{"formula": "Cs₂Ga₂Te₄Zn", "sg": "C222", "xc": "ML-DFT-HSE06", "estimated E_gap [eV]": 1.29}
{"formula": "PdP3O9", "sg": "Cc", "xc": "ML-DFT-HSE06", "estimated E_gap [eV]": 2.35}